YCdGe (P6₃/mmc, hexagonal) by ML-r²SCAN → resistivity at 300 K 48 μΩ cm